Machine-learning estimates, not calculations

orthorhombic W2C (010)/cubic ZnS (110) interface by ML-estimated r2SCAN+rVV10 (remark: this method failed a lab check: work of separation) → work of separation 2.15 J/m²
cubic Ir3Ge7 (100)/cubic ScSe (100) interface by ML-estimated r2SCAN+rVV10 → work of separation 1.73 J/m²
P-3m1 MgCl2(0001) on I-42d AgAlTe2(103) by ML-estimated r2SCAN+rVV10 → work of separation 0.15 J/m²
tetragonal CuGaSe2 (101)/cubic GaAs (110) interface by ML-estimated r2SCAN+rVV10 → work of separation 0.59 J/m²
Sr(001) on SrF2(110) (fluorite structure) by ML-estimated r2SCAN+rVV10 (remark: this method failed a lab check: a work of adhesion's change between two substrates) → work of separation 0.5 J/m²
Pm-3m LaSn3(110) on P21/m TiS3(10-1) by ML-estimated r2SCAN+rVV10 (remark: this method failed a lab check: work of separation) → work of separation 1.15 J/m²
I4/mcm Ir3Si(001) on Fm-3m Pb(111) by ML-estimated r2SCAN+rVV10 → work of separation 3.02 J/m²
hexagonal Nb2GaC (0001)/α-MoGe2 (001) interface by ML-estimated r2SCAN+rVV10 → work of separation 4.24 J/m²